Estimated by a model fitted to DFT

crystal & space group & system & theory & migration barrier [eV] \\
\hline
ZnS & F-43m & interstitial Sn with charge +4, zinc-blende & surrogate r2SCAN & 1.9 \\